{"compound": "Li2ZrI6", "space_group": "R-3", "method": "ML-r²SCAN+rVV10", "effective mass of a hole (m*_h) [m_0]": 1.07}
{"compound": "NpTiC2", "space_group": "R-3m, no. 166", "method": "ML-r²SCAN, quasi-harmonic to first order", "mean linear thermal expansion coefficient at room temperature from r2SCAN [10⁻⁶/K]": 7.2}
{"compound": "CeMo2O8", "space_group": "P21, no. 4", "method": "ML-r2SCAN", "remark": "without LO-TO splitting", "highest-frequency Γ mode without LO–TO splitting [cm-1]": 977}
{"compound": "Tl(0001) on a β-silicon nitride-structured Si3N4(0001) substrate", "method": "ML-r²SCAN+rVV10 with HSE06 band edges", "electron injection barrier [eV]": 3.62}
{"compound": "amorphous Zr50La26Cr13Si11 oxide", "method": "ML-r²SCAN with HSE06's shift", "remark": "a learned potential made the glass; this method failed a lab check", "predicted optical band gap (Tauc) [eV]": 4.26}
{"compound": "tetragonal TiSb2(110) on an orthorhombic SrZnO2(001) substrate", "method": "ML-r²SCAN+rVV10 with HSE06 band edges", "remark": "this method failed a lab check", "electron injection barrier [eV]": 0.44}
{"compound": "Cu3Au(111)–WSSe monolayer (S side down) interface", "method": "ML-r²SCAN+rVV10 with HSE06 band edges", "remark": "this method failed a lab check", "electron injection barrier [eV]": 0.47}
{"compound": "Tl(10-10)–WSSe monolayer (Se side down) interface", "method": "ML-r²SCAN+rVV10", "work of adhesion W_adh for rigid separation [J m⁻²]": 0.37}
{"compound": "C3H18F3Na3O9Te3", "space_group": "P-1", "method": "ML-r²SCAN+rVV10", "effective mass of a hole (m*_h) [m_0]": 4.7}
{"compound": "Be4Al3B2", "space_group": "P4/mmm, no. 123", "system": "neutral Al vacancy, Al-rich", "method": "ML-r2SCAN", "formation energy [eV]": 0.32}
{"compound": "BaCd2InSn", "space_group": "P4/nmm, no. 129", "method": "ML-r2SCAN", "predicted band gap E_g [eV]": 0.00}
{"compound": "Rh2UO6", "space_group": "P42/mnm, no. 136", "method": "ML-r2SCAN", "effective mass of electrons [m_0]": 11.5}